Estimated by a model fitted to DFT

P-3m1 Mg3Nb6O11(11-20) with a Fd-3m MgSc2S4(110) overlayer was studied in surrogate r2SCAN+rVV10, where its work of separation equals 2.09 J/m².
Within surrogate r2SCAN+rVV10, Co-terminated FeSi-type CoSi(111) covered by Pt(001) (remark: this method has passed no lab check, and failed one on pairs that react) is found to have a work of separation of 4.26 J/m².